Estimates, from a fitted model

Table. ML-estimated fundamental gap [eV].
lithium bismuth selenide LiBiSe2 is 0.21
LiTa2As2RhO10 is 2.20
AlAuF2O3Sr is 2.69
Sn0.7Sb0.3O2 is 3.59
GeNiO3 is 3.77
potassium indium sulfide KIn3S5 is 2.41
Mg2Ge0.7Si0.3 is 0.71
KAg5Mn2I4O19 is 1.85